crystal; space group; case; theory; WF [eV]
YCuSb2; P4/nmm; (112) surface; ML-DFT (PBEsol); 4.30
AlInGaWO5(001); P-4m2, tetragonal; -; ML-r2SCAN meta-GGA; 3.85